Estimates for ideal, clean interfaces

According to ML-r2SCAN+rVV10, a P-3m1 SiTe2(0001)/P4_12_12 SiO2(101) junction (remark: this method failed a lab check: work of separation) has a separation work of 0.9 J/m^2. At the ML-r2SCAN+rVV10 level, R3m InSe(0001) on P-3m1 SnS2(0001) shows a separation work of 0.2 J/m^2.